Surrogate-model predictions

{"formula": "zinc-blende AlAs", "case": "vacancy-mediated C_As (V_As partner) in charge state 0", "xc": "surrogate HSE06", "long-range migration barrier [eV]": 2.62}
{"formula": "HfO2", "sg": "Pca21", "case": "Br_O–V_O complex in charge state -1, polar orthorhombic", "xc": "ML-r2SCAN", "migration barrier [eV]": 3.11}